Surrogate-model predictions

{"formula": "β-BaO2H2 (001)/InSe (0001) [P63/mmc]", "xc": "ML-estimated r2SCAN+rVV10", "work of separation [J/m2]": 0.3}
{"formula": "TaN (10-11) [P-62m]/orthorhombic Rb2PtS2 (001)", "xc": "ML-estimated r2SCAN+rVV10", "remark": "this method failed a lab check: work of separation", "work of separation [J/m2]": 0.5}
{"formula": "tetragonal Sr4As2O (001)/cubic Ca3SnO (100)", "xc": "ML-estimated r2SCAN+rVV10", "work of separation [J/m2]": 0.8}
{"formula": "hexagonal Ta2GaC (0001)/orthorhombic Ir2Si (010)", "xc": "ML-estimated r2SCAN+rVV10", "work of separation [J/m2]": 5.9}